Surrogate-model predictions

cubic LaS(100)/rhombohedral HgIn(112̄0) interface / estimated r²SCAN+rVV10 / ideal work of separation (W_sep) 1.29 J m-2
cubic TiN(100)/orthorhombic V₃B₄(112) interface / estimated r²SCAN+rVV10 / ideal work of separation (W_sep) 2.13 J m-2
Pm-3m HoMg(100) on R-3m Bi2GeTe4(0001) / estimated r²SCAN+rVV10 (remark: this method failed a lab check: work of separation) / ideal work of separation (W_sep) 2.31 J m-2
Ag(001)/B-terminated aluminium diboride-type MgB₂(101̄4) stack / estimated r²SCAN+rVV10 (remark: this method has passed no lab check, and failed one on pairs that react) / separation work 1.79 J m-2
trigonal ZrTe₂(0001)/rhombohedral RbHoS₂(0001) interface / estimated r²SCAN+rVV10 (remark: this method failed a lab check: work of separation) / ideal work of separation (W_sep) 0.29 J m-2
hexagonal C(0001)/rhombohedral MgPSe₃(0001) interface / estimated r²SCAN+rVV10 (remark: this method failed a lab check: work of separation) / ideal work of separation (W_sep) 0.3 J m-2
HfO₂(011) (Pbca)/orthorhombic RbO(011) interface / estimated r²SCAN+rVV10 / ideal work of separation (W_sep) 1.3 J m-2
orthorhombic ZrPtGe(001)/NaCl-type TbAs(100) interface / estimated r²SCAN+rVV10 / ideal work of separation (W_sep) 1.87 J m-2
tetragonal TiSb₂(112)/hexagonal Pm(0001) interface / estimated r²SCAN+rVV10 / ideal work of separation (W_sep) 2.44 J m-2
face-centered cubic Ac(100)/full-Heusler Co₂FeGa(100) interface / estimated r²SCAN+rVV10 / ideal work of separation (W_sep) 2.95 J m-2
rutile-type RuO₂(100)/A15 Cr₃Si(100) interface / estimated r²SCAN+rVV10 / ideal work of separation (W_sep) 4.79 J m-2
β-Co(110)/hexagonal NbN(101̄1) interface / estimated r²SCAN+rVV10 / ideal work of separation (W_sep) 3.83 J m-2